| crystal | space group | case | theory | remark | donor level (+1/0) above Ev [eV] |
|---|---|---|---|---|---|
| orthorhombic Hf2 O6 Pd1 | Cmc21 | vacant O site | ML-DD-RSH-CAM | further charges may be stable | 2.05 |
| monoclinic In1 O4 V1 | P2/c | Ge incorporated on the In sublattice | ML-HSE | further charges may be stable | 2.35 |
| tetragonal As4 Be1 Si2 Zn1 | I-4 | vacant As site | ML-HSE | further charges may be stable | 0.50 |
| rhombohedral Cu1 I1 O2 Sr2 | R-3m | vacant I site | ML-HSE | further charges may be stable | 2.79 |
| monoclinic Cu2 F6 Pd1 | C2/c | F antisite on the Pd site | ML-DD-RSH-CAM | further charges may be stable | 1.64 |
| La2MoO6 | I41/acd | interstitial H | ML-DD-RSH-CAM | further charges may be stable | 3.80 |
| orthorhombic As4 Sr3 | Fdd2 | Mo incorporated on the As sublattice | ML-HSE | further charges may be stable | 0.62 |
| tetragonal ordered Mg0.875Zn0.125Sn0.5Ge0.5P2 | I41/a | Sb incorporated on the Sn sublattice | ML-DD-RSH-CAM | further charges may be stable | 1.68 |
| Ca2ZrTiSi2O10 | P-1 | F on O's site | ML-HSE | further charges may be stable | 3.95 |
| Zn2SSe | P-4m2 | interstitial S | ML-HSE | further charges may be stable | 0.37 |
| tetragonal F8 K2 U1 | I4/mmm | vacant K site | ML-r2SCAN with HSE06 band edges | further charges may be stable | 0.85 |
| orthorhombic Ba2 Bi2 O7 | Imma | H at an interstitial site | ML-DD-RSH-CAM | further charges may be stable | 2.28 |